# Neural-network predictions for materials that may not exist (not calculations)

ML-DFT (r2SCAN) run on Na3Mg2TaO6 (C2/m), (131) surface finished: ionization potential = 4.93 eV
ML-DFT (r2SCAN) run on Ni2SiO4 (Fddd), (111) surface finished: ionization potential = 4.97 eV
ML-r²SCAN+U+rVV10 run on (100)-oriented La2CuSe4O12 surface (P2_1/c, No. 14) finished: ionization potential = 6.76 eV
ML-DFT (r2SCAN) run on BaThO3 (R3c), (11-20) surface finished: ionization potential = 4.96 eV
ML-DFT (r2SCAN) run on (010)-oriented Ga2Sr2O5 surface (P2_1/c, No. 14) finished: ionization potential = 5.04 eV
ML-DFT (r2SCAN) run on (100)-oriented W3Zr2Ba3O16 surface (Cmcm, No. 63) finished: ionization potential = 6.25 eV
ML-r²SCAN+U run on WO3 (Pnma), (010) surface finished: ionization potential = 8.52 eV
ML-DFT (r2SCAN) run on (010)-oriented AlNdSrGeO6 surface (C2/c, No. 15) (remark: 4f levels left out) finished: ionization potential = 6.35 eV
ML-DFT (r2SCAN) run on (001)-oriented orthorhombic perovskite RhTmO3 surface (remark: 4f levels left out) finished: ionization potential = 4.86 eV
ML-DFT (r2SCAN) run on (001)-oriented LuAlO3 surface (Pnma, No. 62) finished: ionization potential = 6.20 eV
ML-r²SCAN+D4 run on Ge2Sc2Te5 (P-3m1), (0001) surface finished: ionization potential = 5.32 eV
ML-r²SCAN+rVV10 run on (102)-oriented Zn4PNCl2 surface (I-42m, No. 121) finished: ionization potential = 5.69 eV
ML-DFT (r2SCAN) run on (001)-oriented MnCu2SiS4 surface (P-42m, No. 111) finished: ionization potential = 5.04 eV
ML-DFT (r2SCAN) run on (10-14)-oriented Ga4Mn2P2O13 surface (R-3, No. 148) finished: ionization potential = 6.20 eV
ML-r²SCAN+rVV10 run on (1-10)-oriented Ca8Ge7SiO24 surface (P1, No. 1) finished: ionization potential = 6.03 eV
ML-DFT (r2SCAN) run on CaIn2S4 (P4122), (001) surface finished: ionization potential = 6.13 eV
ML-r²SCAN+rVV10 run on Cs3KBi2O5 (Cm), (11-4) surface finished: ionization potential = 3.52 eV
ML-DFT (r2SCAN) run on (121)-oriented PbSnMg2K4O8 surface (P2/c, No. 13) finished: ionization potential = 4.16 eV
ML-r²SCAN+rVV10 run on (001)-oriented ordered Ca0.5Sr0.5I2 surface (P2/m, No. 10) finished: ionization potential = 7.03 eV
ML-r²SCAN+rVV10 run on (001)-oriented Ag4CdBeGe2S8 surface (Pc, No. 7) finished: ionization potential = 6.01 eV
ML-r²SCAN+rVV10 run on Rb2AgScCl6 (Fm-3m), (110) surface finished: ionization potential = 6.76 eV
ML-DFT (r2SCAN) run on (10-10)-oriented Ti3Sc2O9 surface (P-3c1, No. 165) finished: ionization potential = 7.19 eV
ML-DFT (r2SCAN) run on (001)-oriented AlAgO2 surface (C2/m, No. 12) finished: ionization potential = 4.15 eV
ML-r²SCAN+rVV10 run on Ge13As7P6Se13 (P21), (10-1) surface finished: ionization potential = 5.18 eV
ML-r²SCAN+rVV10 run on (2-21)-oriented C16H16N4OS surface (P-1, No. 2) finished: ionization potential = 5.28 eV
ML-DFT (r2SCAN) run on (11-1)-oriented Ba2ZnB2O6 surface (C2/m, No. 12) finished: ionization potential = 4.89 eV
ML-DFT (r2SCAN) run on (11-20)-oriented Mg5CdTe6 surface (P3m1, No. 156) finished: ionization potential = 5.96 eV
ML-DFT (r2SCAN) run on (100)-oriented GaInO3 surface (C2/m, No. 12) finished: ionization potential = 6.92 eV
ML-r²SCAN+rVV10 run on (001)-oriented Al2MgGeN4 surface (P2_1/c, No. 14) finished: ionization potential = 5.39 eV
ML-DFT (r2SCAN) run on BaO2 (Pa-3), (100) surface finished: ionization potential = 3.67 eV
ML-r²SCAN+rVV10 run on (010)-oriented Cd8Zn3MgS12 surface (Imm2, No. 44) finished: ionization potential = 6.34 eV
ML-r²SCAN+rVV10 run on (31-1)-oriented HgMg5S6 surface (C2/c, No. 15) finished: ionization potential = 5.58 eV